cesium vanadium oxide (CsV7O16) [P-4] by ML-DFT-r2SCAN → absolute DOS spin polarization at E_F 98.4 %
holmium manganese phosphide (Ho6MnP2) [P-62m] by ML-DFT-r2SCAN (remark: 4f moments left out) → absolute DOS spin polarization at E_F 26.5 %